{"compound": "GaSb0.8125As0.1875/GaSb0.5As0.5 heterojunction, coherently strained to (001)-oriented In0.375Ga0.625P", "method": "ML-HSE06 + SOC", "remark": "this method failed a lab check", "barrier height for electrons going from the first layer to the second layer [eV]": 0.04}
{"compound": "Zn0.4375Hg0.5625Se/In0.25Al0.75As0.875Sb0.125 heterojunction, coherently strained to (110)-oriented Hg0.1875Mg0.8125Se", "method": "ML-HSE06 + SOC", "remark": "this method failed a lab check", "barrier height for electrons going from the first layer to the second layer [eV]": 1.19}
{"compound": "GaAs/Ga0.5In0.5Sb heterojunction, coherently strained to (001)-oriented InP", "method": "ML-HSE06 + SOC", "remark": "this method failed a lab check", "barrier height for electrons going from the first layer to the second layer [eV]": 0.39}
{"compound": "Ge0.4375Si0.5625/Ge0.21875Si0.78125 heterojunction, coherently strained to (001)-oriented GaP", "method": "ML-HSE06 + SOC", "remark": "this method failed a lab check", "barrier height for electrons going from the first layer to the second layer [eV]": -0.13}
{"compound": "InAs0.3125P0.6875/AlAs0.5Sb0.5 on InP(110)", "method": "ML-HSE06 + SOC", "remark": "this method failed a lab check", "barrier height for electrons going from the first layer to the second layer [eV]": 0.67}
{"compound": "GaAs/GaAs0.1875P0.8125 on In0.6875Al0.3125P(001)", "method": "ML-HSE06 + SOC", "remark": "this method failed a lab check", "barrier height for electrons going from the first layer to the second layer [eV]": 0.15}
{"compound": "Ga0.75In0.25Sb/Al0.5Ga0.5P0.3125Sb0.6875 heterojunction, coherently strained to (001)-oriented GaSb", "method": "ML-HSE06 + SOC", "remark": "this method failed a lab check", "barrier height for electrons going from the first layer to the second layer [eV]": 0.22}
{"compound": "GaSb0.875As0.125/Ga0.0625Al0.9375Sb heterojunction, coherently strained to (001)-oriented InAs", "method": "ML-HSE06 + SOC", "remark": "this method failed a lab check", "barrier height for electrons going from the first layer to the second layer [eV]": 0.54}
{"compound": "MgTe/Cd0.875Mg0.125Se0.1875Te0.8125 on CdTe(001)", "method": "ML-HSE06 + SOC", "remark": "this method failed a lab check", "barrier height for electrons going from the first layer to the second layer [eV]": -1.12}
{"compound": "GaAs/In0.375Al0.0625Ga0.5625As0.125P0.875 heterojunction, coherently strained to (001)-oriented GaAs", "method": "ML-HSE06 + SOC", "remark": "this method failed a lab check", "barrier height for electrons going from the first layer to the second layer [eV]": 0.23}
{"compound": "Al0.3125Ga0.6875As/Cd0.5625Mg0.4375S on GaAs(110)", "method": "ML-HSE06 + SOC", "remark": "this method failed a lab check", "barrier height for electrons going from the first layer to the second layer [eV]": -0.48}
{"compound": "Ge0.96875Si0.03125/AlAs heterojunction, coherently strained to (001)-oriented GaAs", "method": "ML-HSE06 + SOC", "remark": "this method failed a lab check", "barrier height for electrons going from the first layer to the second layer [eV]": -0.04}
{"compound": "AlAs0.875Sb0.125/AlSb on InAs(001)", "method": "ML-HSE06 + SOC", "remark": "this method failed a lab check", "barrier height for electrons going from the first layer to the second layer [eV]": 0.59}
{"compound": "In0.125Ga0.875As0.8125P0.1875/ZnTe0.125Se0.875 heterojunction, coherently strained to (001)-oriented GaAs0.8125Sb0.1875", "method": "ML-HSE06 + SOC", "remark": "this method failed a lab check", "barrier height for electrons going from the first layer to the second layer [eV]": 0.26}
{"compound": "In0.5Al0.0625Ga0.4375As/Cd0.3125Mg0.6875Se0.5Te0.5 heterojunction, coherently strained to (001)-oriented AlAs0.125Sb0.875", "method": "ML-HSE06 + SOC", "remark": "this method failed a lab check", "barrier height for electrons going from the first layer to the second layer [eV]": 1.03}
{"compound": "Al0.125Ga0.875As0.8125P0.1875/In0.5Al0.3125Ga0.1875P heterojunction, coherently strained to (001)-oriented GaAs", "method": "ML-HSE06 + SOC", "remark": "this method failed a lab check", "barrier height for electrons going from the first layer to the second layer [eV]": 0.07}
{"compound": "GaAs0.5Sb0.5/Hg0.625Zn0.375Se on InP(001)", "method": "ML-HSE06 + SOC", "remark": "this method failed a lab check", "barrier height for electrons going from the first layer to the second layer [eV]": -0.90}
{"compound": "Ga0.4375In0.5625As/In0.6875Al0.3125As0.125P0.875 heterojunction, coherently strained to (001)-oriented InP", "method": "ML-HSE06 + SOC", "remark": "this method failed a lab check", "barrier height for electrons going from the first layer to the second layer [eV]": 0.68}
{"compound": "In0.5Al0.3125Ga0.1875As/Zn0.9375Mg0.0625S0.3125Se0.6875 heterojunction, coherently strained to (110)-oriented GaAs", "method": "ML-HSE06 + SOC", "remark": "this method failed a lab check", "barrier height for electrons going from the first layer to the second layer [eV]": 0.09}
{"compound": "ZnS0.125Se0.875/GaAs0.8125P0.1875 on GaAs(001)", "method": "ML-HSE06 + SOC", "remark": "this method failed a lab check", "barrier height for electrons going from the first layer to the second layer [eV]": -0.02}
{"compound": "In0.625Ga0.375As0.5625P0.4375/Al0.75In0.25As heterojunction, coherently strained to (001)-oriented In0.875Al0.125As", "method": "ML-HSE06 + SOC", "remark": "this method failed a lab check", "barrier height for electrons going from the first layer to the second layer [eV]": 0.70}
{"compound": "Ga0.4375Al0.5625P/Al0.75Ga0.25As0.75Sb0.25 heterojunction, coherently strained to (001)-oriented In0.1875Al0.8125P", "method": "ML-HSE06 + SOC", "remark": "this method failed a lab check", "barrier height for electrons going from the first layer to the second layer [eV]": 0.04}
{"compound": "Ge0.40625Si0.59375/Ge0.125Si0.875 heterojunction, coherently strained to (001)-oriented Si0.25Ge0.75", "method": "ML-HSE06 + SOC", "remark": "this method failed a lab check", "barrier height for electrons going from the first layer to the second layer [eV]": -0.26}
{"compound": "Zn0.75Mg0.25O/Zn0.8125Cd0.1875O heterojunction, coherently strained to (10−10)-oriented ZnO", "method": "ML-HSE06 + SOC", "remark": "this method failed a lab check", "barrier height for electrons going from the first layer to the second layer [eV]": -0.72}